At the ML model of a dielectric-dependent hybrid + spin-orbit coupling level, SrHfO3/NaTaO3 on BaSnO3(001) (remark: this method failed a lab check) shows a hole barrier from the first layer into the second of -0.50 eV.

At the ML-r²SCAN level, melt-quenched amorphous (Ta2O5)0.563(ZrO2)0.413(B2O3)0.024 (remark: a learned potential made the glass) shows a static dielectric constant of 19.4.

At the ML-r²SCAN+rVV10 level, single-layer arsenene in contact with Os(10-10) shows a unrelaxed work of separation of 3.22 J/m².

According to ML-r²SCAN, crystalline Ti3Os on amorphous HfO2 with 2 O/nm² between them (remark: a learned potential made the glass; this method failed a lab check) has an effective work function of 3.72 eV.

At the ML-r²SCAN+rVV10 level, melt-quenched amorphous B57H27Si16 (mass density 2.001 g cm⁻³) (remark: a learned potential made the glass) shows a Young's modulus of 135 GPa.

According to ML-r²SCAN+U, the (401) surface of Li4RhOsO6 [C2] has a surface energy of 1.21 J/m².

According to ML-r²SCAN+rVV10, melt-quenched amorphous Bi0.78La0.22O0.59N0.61 (remark: a learned potential made the glass) has a formation energy of -1.08 eV/atom.

At the ML-r²SCAN with HSE06's shift level, melt-quenched amorphous (HfO2)0.433(TiO2)0.398(B2O3)0.17 (remark: a learned potential made the glass; this method failed a lab check) shows a predicted Tauc gap of 4.29 eV.

According to ML-r²SCAN with HSE06 band edges, Zr2Ni on In2AsP(001) (remark: this method failed a lab check) has an electron barrier of -0.09 eV.

According to ML-r²SCAN, CaBi(DyO3)2 [R-3] has a bulk modulus of 124 GPa.

According to ML-r²SCAN, melt-quenched amorphous Te60Ga30As10 (remark: a learned potential made the glass) has a static dielectric constant of 18.2.

At the ML-r²SCAN level, a-Fe75Co13Ta12 (at.%) (remark: a learned potential made the glass) shows a formation energy of 0.11 eV/atom.